Machine-learning estimates, not calculations

{"formula": "V3B4(110) (Immm) covered by PmPo(100) (Fm-3m)", "xc": "estimated r²SCAN+rVV10", "work of separation [J m-2]": 2.11}
{"formula": "P2/c GdTaO4(010) on R-3m GaGeTe(0001)", "xc": "estimated r²SCAN+rVV10", "work of separation [J m-2]": 0.29}
{"formula": "Pm-3n V3Sn(111) on P42/mmc PtS(100)", "xc": "estimated r²SCAN+rVV10", "remark": "this method failed a lab check: work of separation", "work of separation [J m-2]": 3.85}
{"formula": "SrO(100) (Fm-3m) covered by IrGe(011) (Pnma)", "xc": "estimated r²SCAN+rVV10", "remark": "this method failed a lab check: work of separation", "work of separation [J m-2]": 1.35}
{"formula": "LaSeF(0001) (P63/mmc) covered by V(111) (Im-3m)", "xc": "estimated r²SCAN+rVV10", "remark": "this method failed a lab check: work of separation", "work of separation [J m-2]": 1.44}
{"formula": "MgPd(111) (Pm-3m) covered by SrTl(110) (Pm-3m)", "xc": "estimated r²SCAN+rVV10", "work of separation [J m-2]": 2.07}
{"formula": "PdSi(101) (Pnma) covered by ScAl3(110) (Pm-3m)", "xc": "estimated r²SCAN+rVV10", "work of separation [J m-2]": 2.74}
{"formula": "Co2MnAl(111) (Fm-3m) covered by MgAu(111) (Pm-3m)", "xc": "estimated r²SCAN+rVV10", "work of separation [J m-2]": 2.85}
{"formula": "SiC2N4(111) (Pn-3m) covered by Zr(0001) (P63/mmc)", "xc": "estimated r²SCAN+rVV10", "remark": "this method failed a lab check: work of separation", "work of separation [J m-2]": 2.5}
{"formula": "GaN(110) (F-43m) covered by TlAgTe(001) (Pnma)", "xc": "estimated r²SCAN+rVV10", "work of separation [J m-2]": 0.92}
{"formula": "R-3c Ni3C(01-12) on Cmcm TlI(010)", "xc": "estimated r²SCAN+rVV10", "remark": "this method failed a lab check: work of separation", "work of separation [J m-2]": 1.59}
{"formula": "Ag2ZnSnS4(001) (I-42m) covered by Ni(100) (Fm-3m)", "xc": "estimated r²SCAN+rVV10", "remark": "this method failed a lab check: work of separation", "work of separation [J m-2]": 2.3}
{"formula": "HfB2(11-20) (P6/mmm) covered by NiMnSb(111) (F-43m)", "xc": "estimated r²SCAN+rVV10", "work of separation [J m-2]": 3.48}
{"formula": "HfO2(10-1) (P21/c) covered by RbI(100) (Fm-3m)", "xc": "estimated r²SCAN+rVV10", "work of separation [J m-2]": 0.49}
{"formula": "BaAg5(11-21) (P6/mmm) covered by ZrTe(10-11) (P-6m2)", "xc": "estimated r²SCAN+rVV10", "work of separation [J m-2]": 1.68}
{"formula": "Fd-3m Ca2Ta2O7(100) on I222 Ag2BaSnSe4(001)", "xc": "estimated r²SCAN+rVV10", "work of separation [J m-2]": 1.12}
{"formula": "Ge(111) (Fd-3m) covered by CdAs2(100) (I4122)", "xc": "estimated r²SCAN+rVV10", "work of separation [J m-2]": 1.19}
{"formula": "ZrO2(100) (P42/nmc) covered by ZnO(11-20) (P63mc)", "xc": "estimated r²SCAN+rVV10", "work of separation [J m-2]": 1.31}
{"formula": "La(111)/BeO(10−10) stack", "xc": "estimated r²SCAN+rVV10", "remark": "this method failed a lab check: a work of adhesion's change between two substrates", "work of separation [J m-2]": 0.85}
{"formula": "C(0001) (P63/mmc) covered by Rh2P(111) (Fm-3m)", "xc": "estimated r²SCAN+rVV10", "work of separation [J m-2]": 0.47}
{"formula": "Cmcm Y3Ge4(001) on P2/c ScTaO4(110)", "xc": "estimated r²SCAN+rVV10", "remark": "this method failed a lab check: work of separation", "work of separation [J m-2]": 1.39}
{"formula": "AuZn(111) (Pm-3m) covered by ScPd3(100) (Pm-3m)", "xc": "estimated r²SCAN+rVV10", "work of separation [J m-2]": 2.98}
{"formula": "Pm-3m ErMg(110) on Pm-3m PrCd(111)", "xc": "estimated r²SCAN+rVV10", "work of separation [J m-2]": 1.83}
{"formula": "K3As(10-10) (P63/mmc) covered by YPd3(111) (Pm-3m)", "xc": "estimated r²SCAN+rVV10", "remark": "this method failed a lab check: work of separation", "work of separation [J m-2]": 1.11}
{"formula": "La2O2S(0001) (P-3m1) covered by Ti5Se4(100) (I4/m)", "xc": "estimated r²SCAN+rVV10", "remark": "this method failed a lab check: work of separation", "work of separation [J m-2]": 0.72}
{"formula": "Ba2ZnSb2(011) (Ibam) covered by V6Si5(011) (Ibam)", "xc": "estimated r²SCAN+rVV10", "remark": "this method failed a lab check: work of separation", "work of separation [J m-2]": 1.65}
{"formula": "HfMo2(100) (Fd-3m) covered by PtGe(001) (Pnma)", "xc": "estimated r²SCAN+rVV10", "work of separation [J m-2]": 4.04}
{"formula": "FeNi3(100) (Pm-3m) covered by TaAs2(10-1) (C2/m)", "xc": "estimated r²SCAN+rVV10", "work of separation [J m-2]": 3.1}
{"formula": "CoSi2(111) (Fm-3m) covered by Ni2Ge(001) (Pnma)", "xc": "estimated r²SCAN+rVV10", "work of separation [J m-2]": 3.69}
{"formula": "P63/mmc Ta3AlC2(0001) on Fm-3m Ir2P(110)", "xc": "estimated r²SCAN+rVV10", "work of separation [J m-2]": 5.45}
{"formula": "Nb2Se9(001) (P-1) covered by Cr(100) (Im-3m)", "xc": "estimated r²SCAN+rVV10", "remark": "this method failed a lab check: work of separation", "work of separation [J m-2]": 2.58}
{"formula": "Sr3SiO(100) (Pnma) covered by Au(110) (Fm-3m)", "xc": "estimated r²SCAN+rVV10", "remark": "this method failed a lab check: work of separation", "work of separation [J m-2]": 2.41}